compound & symmetry & system & theory & remark & result \\
\hline
Ti8Sn & Pmm2, no. 25 & (0 0 1) slab & ML-r2SCAN meta-GGA & - & WF 4.04 eV \\
SrZn2InGa & Imm2, no. 44 & (1 0 0) slab & ML-RPBE & - & RPBE-calculated nitrogen adsorption energy ΔE_N* 0.16 eV \\
Zn8IrTi7N16 & P1 & - & ML-r2SCAN meta-GGA & - & K_0 171 GPa \\
Pt(001) bonded to WO3(−101) & - & - & ML-r²SCAN+rVV10 with HSE06 band edges & - & φ_Bn 0.11 eV \\
CdMn(SO4)2 & C2/m, no. 12 & - & ML-r²SCAN+U & - & predicted band gap E_g 3.79 eV \\
SnV4Se8 & I-4m2, no. 119 & - & ML-HSE06 hybrid DFT & - & predicted band gap E_g 0.44 eV \\
TaAs(001) on top of LiH(100) & - & - & ML-r²SCAN+rVV10 with HSE06 band edges & this method failed a lab check & φ_Bn 0.67 eV \\
Tl2Sr2O5 & Cmc21, no. 36 & - & ML-HSE06 hybrid DFT & - & predicted band gap E_g 1.88 eV \\
Pb(111)/1L-ZrS3 contact & - & - & ML-r²SCAN+rVV10 with HSE06 band edges & this method failed a lab check & φ_Bn 0.06 eV \\
PbGeSe2 & Pmc21, no. 26 & - & ML-HSE06+D3 & - & optical dielectric constant 13.5 \\
Ca3LaSb3 & R-3, no. 148 & - & ML-r2SCAN meta-GGA & - & static dielectric constant 18.2 \\
(NO)(CO2)(BF4) & P21/m, no. 11 & - & ML-HSE06 hybrid DFT & - & predicted band gap E_g 4.29 eV \\